* Ga2SrGe2S8 [P21/c], Ga monovacancy: ML-r²SCAN with HSE06 band edges (remark: further charges may be stable) ε(+1/0) − E_v 1.26 eV
* junction between InAlAs (In content 62.5%) and HgZnSe (Hg content 50%) on GaSb(001): ML-HSE06 + spin-orbit coupling (remark: this method failed a lab check) CBO (Hg0.5Zn0.5Se relative to In0.625Al0.375As) -0.51 eV
* amorphous SiO2/HfO2 with an oxide layer of 75% Eu and 25% Na: ML-r²SCAN (remark: a learned potential made the glass; this method failed a lab check; the HfO2 is largely crystalline) ΔVt -0.789 V
* MnPd2S4 [Imma]: ML-r²SCAN estimated band gap 0.00 eV
* glassy Zn0.45Ge0.31Ga0.24O1.43: ML-r²SCAN+rVV10 (remark: a learned potential made the glass) dens. 5.02 g/cm3
* RuAl (110)/Ni2B (101) (CuAl2 type) stack: ML-r²SCAN+rVV10 (remark: this method failed a lab check) W_sep 4.39 J/m2
* C5H11O6P [P-1]: ML-HSE estimated band gap 6.73 eV
* In dissolved in Ni at 450 K: ML-r²SCAN intergranular segregation free energy -0.74 eV
* monazite-type PrPO4: ML-r²SCAN κ_L (avg., isotopically pure, 300 K, r2SCAN-BTE) 3.8 W m⁻¹ K⁻¹
* Ni6TiTb3B10 [P2/c]: ML-r²SCAN, quasi-harmonic to first order average linear CTE at 300 K (r2SCAN) 8.0 ppm/K
* Ni5Ga3 on an InAlAs2 (001) substrate: ML-r²SCAN with HSE06 band edges (remark: this method failed a lab check) n-type SBH 0.61 eV
* Cu2Ni4Sc [I4/mmm]: ML-r²SCAN B_0 169 GPa
* Bi2Te3 monolayer contacted by Ru (0001): ML-r²SCAN+rVV10 W_ad (unrelaxed) 1.90 J/m2
* Na3PaPu2N6 [C2/m]: ML-r²SCAN B_0 95 GPa
* Fe5NbTa6 [Immm]: ML-r²SCAN shear modulus G 79 GPa
* junction between YAl0.25Lu0.75O3 and SrTiO3 on SrTiO3(001): an ML model of a dielectric-dependent hybrid + spin-orbit coupling (remark: this method failed a lab check) CBO (SrTiO3 relative to YAl0.25Lu0.75O3) -3.10 eV